Estimated by a model fitted to DFT

Within estimated r²SCAN+rVV10, the RbH(110)/Ba$_2$SnO$_4$(001) interface is found to have an interface separation energy of 0.45 J m⁻².
P63/mmc Pt2B(10-10) on Fm-3m Cu(110) was studied in estimated r²SCAN+rVV10, where its interface separation energy equals 3.04 J m⁻².